Approximate values from a learned model for materials that may not exist (not calculations):

When Mo7Pb7W5O40 (space group I41/a) is calculated with ML-r2SCAN+U, the hole eff. mass is 6.5 mₑ.
When Ca2Y3HoSe8 (space group Imm2) is calculated with ML-r2SCAN+rVV10, the hole eff. mass is 0.84 mₑ.
We ran ML-HSE06 with spin-orbit coupling where it matters, averaged at 300 K, over all directions on AgGaTeS (space group Cc) (carriers: holes) and found that its HSE06 mean hole effective mass mh* is 0.51 mₑ.
When BaSi7P10 (space group P1) is calculated with ML-r²SCAN, the hole eff. mass is 1.24 mₑ.
We ran ML-r2SCAN+U on Li3Fe2O5 (space group C2/c) and found that its hole eff. mass is 4.4 mₑ.
We ran ML-r²SCAN on MgSi2N12 (space group Pnma) and found that its hole eff. mass is 5.3 mₑ.
When C4H18Ba2Cl4O8 (space group P21/c) is calculated with ML-r2SCAN+rVV10, the hole eff. mass is 7.3 mₑ.
We ran ML-r²SCAN on Ba3AlO4F (space group Pnma) and found that its hole eff. mass is 3.4 mₑ.
We ran ML-r2SCAN+rVV10 on C8H10BaF4O8 (space group R3m) and found that its hole eff. mass is 11.4 mₑ.
When ordered Mg0.5Cd0.5Se (space group Pmc2_1) is calculated with ML-HSE06 with spin-orbit coupling where it matters, averaged at 300 K, over all directions, the HSE06 mean hole effective mass mh* is 1.09 mₑ.
When KLiUCl6 (space group P-31c) is calculated with ML-r2SCAN+U, the hole eff. mass is 30.9 mₑ.
We ran ML-r²SCAN on BaLa2ZnSe5 (space group I4/mcm) and found that its hole eff. mass is 0.68 mₑ.
When BaSrCu2O4 (space group R-3) is calculated with ML-r2SCAN+U, the hole eff. mass is 1.47 mₑ.
We ran ML-r²SCAN on Li5Hf2MgF15 (space group P-421m) and found that its hole eff. mass is 12.7 mₑ.
We ran ML-r2SCAN+U+rVV10 on Cs3NiO3 (space group C2/m) and found that its hole eff. mass is 12.5 mₑ.
When Li4Si3Bi2Te3 (space group P-6) is calculated with ML-r²SCAN, the hole eff. mass is 0.43 mₑ.